# Predictions of a model fitted to DFT for real and hypothetical materials

ML-r2SCAN+rVV10 run on orthorhombic K2PtS2(011)/CuAu-type NbIr(101) (remark: this method failed a lab check) finished: work of separation per unit area = 1.32 J m⁻²
ML-r2SCAN+rVV10 run on P-4m2 CdZnTe2(100) [zincblende (110)] on Fd-3m Ge(110), fit 2 (remark: this method failed a lab check) finished: work of separation per unit area = 1.06 J m⁻²
ML-r2SCAN+rVV10 run on FeB-type TiB(101)/cubic Rb2Te(111) (remark: this method failed a lab check) finished: work of separation per unit area = 0.81 J m⁻²
ML-r2SCAN+rVV10 run on I4/mmm HfH2(101) on Fddd TiSi2(010) (remark: this method failed a lab check) finished: work of separation per unit area = 2.47 J m⁻²
ML-r2SCAN+rVV10 run on Fddd BaAu2P4(001) on P-6m2 GaSe(0001) (remark: this method failed a lab check) finished: work of separation per unit area = 0.26 J m⁻²
ML-r2SCAN+rVV10 run on Fe2P-type Pd2Si(10-10)/MAX-phase Ti2GaN(0001), fit 4 (remark: this method failed a lab check) finished: work of separation per unit area = 4.50 J m⁻²
ML-r2SCAN+rVV10 run on hexagonal Ta2AlC(0001)/tetragonal AgGaSe2(101) (remark: this method failed a lab check) finished: work of separation per unit area = 2.74 J m⁻²
ML-r2SCAN+rVV10 run on tetragonal ZrH2(112)/fcc Cu(100), fit 3 (remark: this method failed a lab check) finished: work of separation per unit area = 2.45 J m⁻²
ML-r2SCAN+rVV10 run on cubic ZnSe(110)/rhombohedral CdCl2(0001) (remark: this method failed a lab check) finished: work of separation per unit area = 0.19 J m⁻²
ML-r2SCAN+rVV10 run on Pm-3m VTc(110) on Fm-3m Cu(110), fit 4 (remark: this method failed a lab check) finished: work of separation per unit area = 3.91 J m⁻²
ML-r2SCAN+rVV10 run on trigonal BaZnO2(10-10)/TiO2(101) [P42/mnm] (remark: this method failed a lab check) finished: work of separation per unit area = 1.82 J m⁻²
ML-r2SCAN+rVV10 run on orthorhombic Zn2SnO4(001) [spinel (100)]/rhombohedral Ba2NF(0001) (remark: this method failed a lab check) finished: work of separation per unit area = 1.31 J m⁻²
ML-r2SCAN+rVV10 run on hexagonal MoC(10-11)/tetragonal BaSe3(100) (remark: this method failed a lab check) finished: work of separation per unit area = 2.40 J m⁻²
ML-r2SCAN+rVV10 run on rock-salt NbN(100)/SnSe(010) [Cmcm] (remark: this method failed a lab check) finished: work of separation per unit area = 0.82 J m⁻²
ML-r2SCAN+rVV10 run on palmierite-type Ba3P2O8(0001)/orthorhombic Bi2TeO5(100) (remark: this method failed a lab check) finished: work of separation per unit area = 0.43 J m⁻²
ML-r2SCAN+rVV10 run on P21/c As2Se3(010) on P-421m BaSe3(100) (remark: this method failed a lab check) finished: work of separation per unit area = 0.32 J m⁻²
ML-r2SCAN+rVV10 run on cubic PbS(100)/antifluorite Be2C(111) (remark: this method failed a lab check) finished: work of separation per unit area = 0.59 J m⁻²
ML-r2SCAN+rVV10 run on cubic Ge(111)/hexagonal PbI2(0001) [4H polytype] (remark: this method failed a lab check) finished: work of separation per unit area = 0.33 J m⁻²
ML-r2SCAN+rVV10 run on NaCl-type LiI(100)/monoclinic Ag2ZnSiO4(010) (remark: this method failed a lab check) finished: work of separation per unit area = 0.81 J m⁻²
ML-r2SCAN+rVV10 run on tetragonal YSi2(001)/orthorhombic Rb2PtS2(001) (remark: this method failed a lab check) finished: work of separation per unit area = 0.39 J m⁻²
ML-r2SCAN+rVV10 run on P63/mmc Cd(10-10) on Pnnm OsSb2(010) (remark: this method failed a lab check) finished: work of separation per unit area = 1.24 J m⁻²
ML-r2SCAN+rVV10 run on tetragonal CdZnTe2(100) [zincblende (110)]/orthorhombic NiSi(011) (remark: this method failed a lab check) finished: work of separation per unit area = 1.16 J m⁻²
ML-r2SCAN+rVV10 run on hexagonal Pt2B(0001)/rhombohedral InF3(01-12), fit 2 (remark: this method failed a lab check) finished: work of separation per unit area = 0.86 J m⁻²
ML-r2SCAN+rVV10 run on orthorhombic inverse perovskite Sr3SiO(100)/rhombohedral GeTe(11-20) (remark: this method failed a lab check) finished: work of separation per unit area = 1.33 J m⁻²
ML-r2SCAN+rVV10 run on cubic PbS(110)/orthorhombic Ba3P4(110) (remark: this method failed a lab check) finished: work of separation per unit area = 0.77 J m⁻²
ML-r2SCAN+rVV10 run on tetragonal CoSn2(110)/cubic BaS(100) (remark: this method failed a lab check) finished: work of separation per unit area = 0.62 J m⁻²
ML-r2SCAN+rVV10 run on monoclinic Ta2Te3(20-1)/tetragonal Nb5Si3(101) (remark: this method failed a lab check) finished: work of separation per unit area = 1.43 J m⁻²
ML-r2SCAN+rVV10 run on orthorhombic Si2N2O(110)/pyrochlore Gd2Sn2O7(110) (remark: this method failed a lab check) finished: work of separation per unit area = 1.75 J m⁻²
ML-r2SCAN+rVV10 run on hexagonal AlB2(10-12)/orthorhombic SiSe2(010) (remark: this method failed a lab check) finished: work of separation per unit area = 0.38 J m⁻²
ML-r2SCAN+rVV10 run on hexagonal Cr2AlC(0001)/cubic LaCd(111) (remark: this method failed a lab check) finished: work of separation per unit area = 2.93 J m⁻²
ML-r2SCAN+rVV10 run on zircon-type YVO4(100)/cubic GaP(110) (remark: this method failed a lab check) finished: work of separation per unit area = 0.72 J m⁻²
ML-r2SCAN+rVV10 run on tetragonal Tb2O2Te(103)/trigonal La2O3(0001), fit 3 (remark: this method failed a lab check) finished: work of separation per unit area = 1.27 J m⁻²